Surrogate-model predictions

Task: estimate the ML-predicted HSE06 result for Ge on Ga's site next to interstitial Li in wurtzite GaN [P63mc].
Answer: pairing energy for Fermi level at the valence band maximum (energy released on pairing) -0.48 eV

Task: estimate the ML-HSE06 result for the Ge_Si–Co_i pair in 4H-SiC [P6_3mc, #186].
Answer: pairing energy for (Ge_Si-Co_i)^{••} formed from Ge_Si^{×} + Co_i^{••} (energy released on pairing) -0.09 eV

Q: What does surrogate HSE06 give for the N_O–Te_O pair in monoclinic HfO2 [P2_1/c, #14]?
A: The pairing energy for (N_O-Te_O)^{•••••} formed from N_O^{•••} + Te_O^{••} (energy released on pairing) is 1.75 eV.

Task: estimate the surrogate HSE06 result for Se migration by the vacancy mechanism in ZrO2 [P21/c] (monoclinic, on O's site, paired with a vacancy of O, charge 0).
Answer: migration barrier 2.95 eV

Task: estimate the ML-HSE06 result for P on Al's site next to Y on Al's site in α-Al2O3 [R-3c].
Answer: pairing energy for (P_Al-Y_Al)^{••} formed from P_Al^{••} + Y_Al^{×} (energy released on pairing) 0.31 eV